Approximate values from a learned model (not calculations).

ML-r2SCAN run on V₂EuBa₂O₈ (space group I4₁/a, No. 88) finished: effective mass of electrons in the (001) plane = 3.2 m₀
ML-r2SCAN+rVV10 run on GdH₂F (space group R3̄m, No. 166) finished: effective mass of electrons in the (001) plane = 2.22 m₀
ML-r2SCAN+rVV10 run on SrRb₄Si₃Se₉ (space group R3, No. 146) finished: effective mass of electrons in the (001) plane = 0.81 m₀
ML-r2SCAN run on AgRhSe2 (space group P63/mmc) finished: effective mass of electrons in the (001) plane = 0.267 m₀
ML-r2SCAN+U run on BaCuTeO6 (space group P-4) finished: effective mass of electrons in the (001) plane = 6.8 m₀
ML-r2SCAN run on Ca₂Sr₃BaF₁₂ (space group R3̄m, No. 166) finished: effective mass of electrons in the (001) plane = 0.57 m₀
ML-r2SCAN+U run on TlNiAl₂O₆ (space group R3̄, No. 148) finished: effective mass of electrons in the (001) plane = 1.66 m₀
ML-r2SCAN+rVV10 run on RhAgRb₂Br₆ (space group P3̄m1, No. 164) finished: effective mass of electrons in the (001) plane = 0.77 m₀
ML-r2SCAN run on Ti₂Ge₅O₉ (space group I4, No. 79) finished: effective mass of electrons in the (001) plane = 3.8 m₀
ML-r2SCAN+rVV10 run on ordered Cs₀.₅Rb₀.₅LiSe (space group P4mm, No. 99) finished: effective mass of electrons in the (001) plane = 0.31 m₀
ML-r2SCAN+rVV10 run on AlAgTe₂ (space group P4̄m2, No. 115) finished: effective mass of electrons in the (001) plane = 0.153 m₀
ML-r2SCAN run on TlRbSeO3 (space group P-3m1) finished: effective mass of electrons in the (001) plane = 0.63 m₀